These calculated values have been blurred a little, so none is exact

Q: What does approximate HSE06 give for the C_Ga-Fe_Ga pair in wurtzite GaN?
A: The +2/+1 thermodynamic level (from VBM) is 0.41 eV.

Q: What does approximate HSE06 give for an extra H atom between lattice sites immediately neighbouring C substituting for B in cubic BN?
A: The location of ε(0/-2) above the valence band edge is 6.18 eV.

Task: estimate the approximate HSE06 result for substitutional nitrogen on the oxygen sublattice beside germanium on the lanthanum site in hexagonal La2O3 (remark: Ge_La–N_O(+8) may not be converged; Ge_La–N_O(+6) may not be converged).
Answer: +8/+6 level relative to the VBM 0.54 eV

Q: What does approximate HSE06 give for Ga on the Si site next to S substituting for O in low quartz (SiO2)?
A: The 0/-1 ionization level above the VBM is 2.41 eV.

Q: What does approximate HSE06 give for P on Si's site next to a vacancy of Si in zircon, ZrSiO4 (remark: the host may rearrange around P_Si–v_Si(+3); P_Si–v_Si(+3) has rearranged away from the named sites; the host may rearrange around P_Si–v_Si(+2); P_Si–v_Si can rearrange into a lower defect; a lower state of P_Si–v_Si(+2) may be missing; a lower state of P_Si–v_Si(+3) may be missing)?
A: The energy of the +3/+2 transition above the valence band top is 0.43 eV.

Q: What does approximate HSE06 give for the O_i-O_i pair in HfZrO4 in Pc (an ordered alloy) (remark: the host may rearrange around O_i–O_i(+4); O_i–O_i(+4) may not be converged)?
A: The position of the +4/+2 level above the VBM is 0.83 eV.

Q: What does approximate HSE06 give for a complex of the oxygen vacancy and a vacant oxygen site in bixbyite Sc2O3 (remark: at or just beyond a band edge in HSE06)?
A: The ε(-1/-2) referenced to the valence band edge is 5.64 eV.

Task: estimate the approximate HSE06 result for Si on Al's site next to a vacancy of La in rhombohedral LaAlO3 (remark: the host may rearrange around Si_Al–v_La(+2); a lower state of Si_Al–v_La(+2) may be missing; the host may rearrange around Si_Al–v_La(+1)).
Answer: location of ε(+2/+1) above the valence band edge 0.41 eV